Properties predicted by machine learning for possibly hypothetical materials (not first-principles results).

## Na2SnBr4 (Cmmm)
ML-HSE06 results
estimated least direct gap: 3.64 eV

## RhGe deposited on AlN(0001)
ML-r²SCAN with HSE06 band edges results
remark: this method failed a lab check
hole barrier: 3.00 eV

## PdPt5Se12 (C2/m)
ML-r²SCAN+rVV10 results
elastic constant (C66): 46.1 GPa

## HgLa₂O₁₂Sr₂Ti₃ (P1)
ML-r²SCAN results
volume: 12.6 Å³ per atom

## sodium tetrachloromercurate (Na₂HgCl₄) (Pbam)
ML-r²SCAN results
cohesive energy: 2.65 eV/atom

## LiNO₂Y₂ (R3m)
ML-r²SCAN results
Debye temperature of the mean phonon frequency: 635 K

## S₁₂Sm (Fm-3m)
ML-r²SCAN results
colour CIELAB (L*): 50.2

## Sc4Mn3Fe4PO16F4 (P-1)
ML-r²SCAN+U results
vibrational free energy (100 K): 68.1 meV/atom